Within ML-r2SCAN+rVV10 shifted to the HSE06 gap, tetragonal InCsCl2F2 [P4/mmm] is found to have an efficiency of an ideal solar cell 0.5 μm thick by direct absorption of 0.1 %. Within ML-r2SCAN+rVV10 shifted to the HSE06 gap, Cs4RbCuO2S [P4/mmm] is found to have an efficiency of an ideal solar cell 0.5 μm thick by direct absorption of 5.2 %. orthorhombic SnMgBaS4 [Fdd2] was studied in ML-r2SCAN+rVV10 shifted to the HSE06 gap, where its efficiency of an ideal solar cell 0.5 μm thick by direct absorption equals 0.3 %. Within ML-r2SCAN shifted to the HSE06 gap, C18H18FNO [P-1] is found to have an efficiency of an ideal solar cell 0.5 μm thick by direct absorption of 0.1 %. monoclinic Rh5CsS8 [C2/m] was studied in ML-r2SCAN shifted to the HSE06 gap, where its efficiency of an ideal solar cell 0.5 μm thick by direct absorption equals 25.6 %. Within ML-r2SCAN+rVV10 shifted to the HSE06 gap, orthorhombic Ba3GeS4 [Pmn21] is found to have an efficiency of an ideal solar cell 0.5 μm thick by direct absorption of 4.4 %. LiBa2NaAs2 [Fm-3m] was studied in ML-r2SCAN+rVV10 shifted to the HSE06 gap, where its efficiency of an ideal solar cell 0.5 μm thick by direct absorption equals 27.2 %. Within ML-r2SCAN shifted to the HSE06 gap, Ba8Sb4Rh2O21 [P21/c] is found to have an efficiency of an ideal solar cell 0.5 μm thick by direct absorption of 3.7 %. Within ML-r2SCAN+rVV10 shifted to the HSE06 gap, rhombohedral In2CoSe4 [R-3m] is found to have an efficiency of an ideal solar cell 0.5 μm thick by direct absorption of 24.3 %. Within ML-r2SCAN+rVV10 shifted to the HSE06 gap, tetragonal K5Rb2O2Cl3 [I4/mmm] is found to have an efficiency of an ideal solar cell 0.5 μm thick by direct absorption of 12.6 %. Within ML-r2SCAN shifted to the HSE06 gap, monoclinic NbTaY2O8 [P21] is found to have an efficiency of an ideal solar cell 0.5 μm thick by direct absorption of 0.1 %. Within ML-r2SCAN+rVV10 shifted to the HSE06 gap, monoclinic LaCsSiSe4 [P21] is found to have an efficiency of an ideal solar cell 0.5 μm thick by direct absorption of 1.8 %. Within ML-r2SCAN shifted to the HSE06 gap, monoclinic gallium tantalate (GaTaO4) [P2/c] is found to have an efficiency of an ideal solar cell 0.5 μm thick by direct absorption of 0.0 %. triclinic RuCuBr6 [P-1] was studied in ML-r2SCAN+rVV10 shifted to the HSE06 gap, where its efficiency of an ideal solar cell 0.5 μm thick by direct absorption equals 30.1 %. Within ML-r2SCAN+rVV10 shifted to the HSE06 gap, orthorhombic V2Al6K12S17 [Pna21] is found to have an efficiency of an ideal solar cell 0.5 μm thick by direct absorption of 1.6 %. Within ML-r2SCAN+rVV10 shifted to the HSE06 gap, triclinic Si21H15FO2Te [P-1] is found to have an efficiency of an ideal solar cell 0.5 μm thick by direct absorption of 13.3 %. orthorhombic barium selenide (BaSe) [Cmcm] was studied in ML-r2SCAN+rVV10 shifted to the HSE06 gap, where its efficiency of an ideal solar cell 0.5 μm thick by direct absorption equals 6.2 %. tetragonal Ga2Ba3O6 [I4/mmm] was studied in ML-r2SCAN+U shifted to the HSE06 gap, where its efficiency of an ideal solar cell 0.5 μm thick by direct absorption equals 4.1 %. cubic OsYRa2O6 [Fm-3m] was studied in ML-r2SCAN shifted to the HSE06 gap, where its efficiency of an ideal solar cell 0.5 μm thick by direct absorption equals 5.7 %. triclinic C16H17ClN2Te3 [P-1] was studied in ML-r2SCAN+rVV10 shifted to the HSE06 gap, where its efficiency of an ideal solar cell 0.5 μm thick by direct absorption equals 11.7 %. trigonal SbH2F3 [P31m] was studied in ML-r2SCAN+rVV10 shifted to the HSE06 gap, where its efficiency of an ideal solar cell 0.5 μm thick by direct absorption equals 0.0 %. Within ML-r2SCAN+U+rVV10 shifted to the HSE06 gap, YSi2O6 [C2/c] is found to have an efficiency of an ideal solar cell 0.5 μm thick by direct absorption of 1.4 %. Within ML-r2SCAN+rVV10 shifted to the HSE06 gap, triclinic Si14H14O4 [P-1] is found to have an efficiency of an ideal solar cell 0.5 μm thick by direct absorption of 6.9 %. Within ML-r2SCAN shifted to the HSE06 gap with spin–orbit coupling, tetragonal NaRb2SbSe4 [I-42m] is found to have an efficiency of an ideal solar cell 0.5 μm thick by direct absorption of 9.7 %.